Compound; Theory; Remark; Result
tetragonal InGaSb₂ (100) [zincblende (110)] with a hexagonal Al₅C₃N (0001) overlayer; ML-r²SCAN+rVV10 with HSE06 band edges; -; valence band step from InGaSb₂ to Al₅C₃N -0.92 eV
orthorhombic GdGaO₃ (001) with a tetragonal ZrO₂ (001) overlayer, lattice match 2; ML-r²SCAN+rVV10 with HSE06 band edges; 4f levels left out; valence band step from GdGaO₃ to ZrO₂ -0.31 eV
I222 Ag2BaSnSe4(001) on P-1 Bi4O7(010); ML-r²SCAN+rVV10 with HSE06 band edges; -; valence band step from Bi₄O₇ to Ag₂BaSnSe₄ 1.42 eV
tetragonal Bi₂MgO₆ (100) with a cubic BaSnO₃ (100) overlayer; ML-r²SCAN+rVV10 with HSE06 band edges; -; valence band step from Bi₂MgO₆ to BaSnO₃ 0.24 eV
tetragonal AlInAs₂ (100) [zincblende (110)] with a cubic MgAl₂O₄ (110) overlayer; ML-r²SCAN+rVV10 with HSE06 band edges; -; valence band step from AlInAs₂ to MgAl₂O₄ -3.86 eV
rhombohedral Th₃N₄ (0001) with a rhombohedral RbLaSe₂ (0001) overlayer; ML-r²SCAN+rVV10 with HSE06 band edges; -; valence band step from Th₃N₄ to RbLaSe₂ 1.74 eV
C2/c Ba2ZnO3(001) on Fm-3m GeTe(110); ML-r²SCAN+rVV10 with HSE06 band edges; -; valence band step from GeTe to Ba₂ZnO₃ -2.89 eV
rhombohedral Al₂O₃ (0001) with a cubic LiCl (100) overlayer; ML-r²SCAN+rVV10 with HSE06 band edges; -; valence band step from Al₂O₃ to LiCl 0.10 eV
Cmcm InBr(010) on F-43m VFeSb(110); ML-r²SCAN+rVV10 with HSE06 band edges; -; valence band step from VFeSb to InBr -0.18 eV
F-43m ZnTe(100) on P63mc BeO(10-10); ML-r²SCAN+rVV10 with HSE06 band edges; -; valence band step from BeO to ZnTe 4.16 eV
cubic GaP (110) with a monoclinic Bi₂O₃ (010) overlayer; ML-r²SCAN+rVV10 with HSE06 band edges; -; valence band step from GaP to Bi₂O₃ -1.13 eV
Fddd Ag2SO4(111) on P4mm BaTiO3(100); ML-r²SCAN+rVV10 with HSE06 band edges; -; valence band step from BaTiO₃ to Ag₂SO₄ 0.35 eV
tetragonal CuAlS₂ (110) with a rhombohedral CdCl₂ (0001) overlayer; ML-r²SCAN+rVV10 with HSE06 band edges; -; valence band step from CuAlS₂ to CdCl₂ -2.59 eV
Fd-3m Ge(110) on Cmcm InI(010), fit 2; ML-r²SCAN+rVV10 with HSE06 band edges; -; valence band step from InI to Ge 0.65 eV
trigonal Nd₂O₂Se (0001) with a hexagonal CdBr₂ (0001) overlayer; ML-r²SCAN+rVV10 with HSE06 band edges; 4f levels left out; valence band step from Nd₂O₂Se to CdBr₂ -3.25 eV
cubic CaF₂ (111) with an orthorhombic AlInN₂ (010) [wurtzite (10-10)] overlayer; ML-r²SCAN+rVV10 with HSE06 band edges; -; valence band step from CaF₂ to AlInN₂ 4.36 eV